These calculated values have been blurred a little, so none is exact

| formula | symmetry | case | theory | result |
|---|---|---|---|---|
| α-Al2O3 | - | 1NN complex of one Ge atom in place of a host Al atom with one Ge atom in place of a host Al atom | approximate HSE06 | thermodynamic +2/0 level above the valence band 4.9 eV |
| monoclinic HfO2 | P21/c | single O vacancy in the first coordination shell of a single O vacancy | approximate HSE06 | thermodynamic -2/-3 level above the valence band 5.79 eV |